Approximate values from a learned model for real and hypothetical materials (not simulated directly):

We ran ML-r²SCAN on MgGa2GeN4 (I41/amd) and found that its total (electronic + ionic) dielectric constant is 13.6.